Neural-network predictions for known or invented materials:

We ran ML-r²SCAN on amorphous As13P3Se84 (remark: a learned potential made the glass) and found that its DC dielectric constant is 9.3.
We ran ML-r²SCAN on amorphous Nb-Ta-Ti-Ba-O (cation ratio Nb:Ta:Ti:Ba = 72:11:9:8) (remark: a learned potential made the glass) and found that its DC dielectric constant is 23.2.
We ran ML-r²SCAN on amorphous Zr-Al-O (cation ratio Zr:Al = 57:43) (remark: a learned potential made the glass) and found that its DC dielectric constant is 17.4.
When amorphous (Lu₀.₈₃Al₀.₁₇)₂O₃ is calculated with ML-r²SCAN (remark: a learned potential made the glass), the DC dielectric constant is 14.3.
When amorphous Nb74Sc26 oxide is calculated with ML-r²SCAN (remark: a learned potential made the glass), the DC dielectric constant is 22.6.
When amorphous Ge-Zn-Ga-O (cation ratio Ge:Zn:Ga = 49:35:16) is calculated with ML-r²SCAN (remark: a learned potential made the glass), the DC dielectric constant is 10.0.
We ran ML-r²SCAN on amorphous Ta-Zr-Hf-O (cation ratio Ta:Zr:Hf = 72:14:14) (remark: a learned potential made the glass) and found that its DC dielectric constant is 19.2.
We ran ML-r²SCAN on amorphous C55Ge45 oxynitride with 30% N (remark: a learned potential made the glass) and found that its DC dielectric constant is 6.62.